These calculated values have been blurred a little, so none is exact.

Within approximate hybrid DFT (HSE06), the transition level above valence band (-2/-3) for the titanium–magnesium complex (Ti$_{\mathrm{Hf}}$–Mg$_{\mathrm{Hf}}$) in monoclinic hafnia (P2$_1$/c) comes to 4.21 eV.
The table lists the approximate LDA (VASP, on a learned potential's structure, mesh ang: 32) segregation energy per defect for a (10-11) grain boundary in Ru with N in hole 2 and C in hole 3 as -0.58 eV.
Note on the vacancy–vacancy complex (V$_{\mathrm{O}}$–V$_{\mathrm{La}}$) in rhombohedral perovskite LAO: transition level above valence band (+1/0) with approximate PBE0 is about 0.3 eV.
Applied to diffusion of sulfur-site chlorine via sulfur vacancies in zinc sulphide (F$\bar{4}$3m, zinc-blende, 1+ charge state), approximate hybrid DFT (HSE06) gives the migration barrier (in all three dimensions) as about 2.8 eV.
For InAs$_{1-x}$P$_x$ (x = 0.3125)/GaAs$_{1-x}$Sb$_x$ (x = 0.625), (001) orientation, at the in-plane lattice constant of GaAs$_{0.375}$Sb$_{0.625}$, we find the approximate HSE06 + SOC electron barrier from the first layer into the second to be about 0.34 eV.
The approximate hybrid DFT (HSE06) functional places the binding energy (positive if they attract) (between neutral defects) for the vacancy–vacancy complex (V$_{\mathrm{O}}$–V$_{\mathrm{Cu}}$) in copper(I) oxide (Pn$\bar{3}$m) (remark: the host may rearrange around v_Cu(0)) at about -0.20 eV.
For the metastable transition level below conduction band (+2/+1) of N on O's site next to Ta on Hf's site in monoclinic HfO2 (P21/c), approximate hybrid DFT (HSE06) yields 3.92 eV.
The hole barrier obtained with approximate r²SCAN with HSE06 band edges for a film of BeCu on Si(100) (remark: this method failed its lab check) is about 0.41 eV.
What does approximate DFT (r2SCAN) give for the segregation energy at the deepest site of Cd dissolved in Ti at 900 K? -0.1 eV.
Entry for the In$_{0.5}$Al$_{0.5}$P-on-In$_{0.5}$Ga$_{0.5}$P(001) heterointerface: approximate DFT (r2SCAN) conduction band offset (In0.5Al0.5P less In0.5Ga0.5P) = 0.37 eV.
Note that the approximate hybrid DFT (HSE06) transition level below conduction band (+1/0) for the zirconium–gallium complex (Zr$_{\mathrm{Si}}$–Ga$_{\mathrm{Si}}$) in quartz (silica) (P3$_2$21) (remark: the host may rearrange around Ga_Si–Zr_Si(+1)) is about 7.7 eV.
The segregation energy per defect that approximate DFT (r2SCAN) assigns to a Σ5(310) grain boundary in Mo with its tight atom taken out, in a 3-fold cell is about -0.6 eV.
Note on Ta migration by the vacancy mechanism in TiC (Fm-3m, rock-salt, on Ti's site, paired with a vacancy of Ti) (remark: The search reached its limit of time before it had tried every likely hop, so a lower path is likelier than usual; The C atoms round a vacancy of Ti can bond to each other in many ways, of which a search meets only some): migration barrier (in all three dimensions) with approximate DFT (r2SCAN) is about 6.8 eV.
